These calculated values have been blurred a little, so none is exact

Compound  Space group  Case  Method  Result
monoclinic ZrO2  P21/c  La substituting for Zr directly beside an extra H atom between lattice sites  approximate HSE06  energy lowering upon pairing, La_Zr(-1) + H_i(-1) → La_Zr–H_i(-2) -0.34 eV
m-HfO2  -  Nb_Hf-V_O complex  approximate HSE06  stabilization energy of the pair in Nb_Hf(-1) + v_O(0) → Nb_Hf–v_O(-1) 0.63 eV